Estimates, from a fitted model

# ML-estimated compression modulus [GPa]; ML-estimated atomic volume Ω [Å³]; ML-estimated heat of formation [eV/atom]; ML-estimated Debye temperature [K]; ML-estimated melting temperature [K]
SeF6 | 6.9, 14.8, -1.6, 152, 150
YbInO3 | 172, 13.3, -2.9, 410, 2300
Mn2FeTcO6 (Fm-3m) | 120, 11.6, -1.8, 396, 1400
TlTaS4 | 27.8, 24, -0.70, 166, 1000
YbCo2Au10 (Cmcm) | 148, 16.8, -0.15, 172, 1200
Hf6N | 138, 19.3, -0.65, 245, 2200
GdAl3H12 | 29.4, 11.0, -0.19, 465, 710
CoB2 | 255, 7.5, -0.19, 801, 1700
Pr2Ge2O7 | 126, 13.5, -2.9, 423, 1700
K3Ti10Fe5O29 | 142, 12.0, -2.8, 539, 1700
Ni0.99Mn0.01O2H2 (P-3m1) | 55, 7.7, -1.1, 492, 990
CaPt | 85, 21, -0.9, 230, 1800
RbYF4 | 48.5, 16.7, -4.0, 306, 1200
AgGe0.1Sb0.9Se2 | 43.1, 25, -0.20, 174, 840
Pr2(WO4)3 | 69, 14.6, -2.7, 290, 1500
Rb0.3Cs2.7LaF6 | 26.2, 24, -3.5, 182, 1100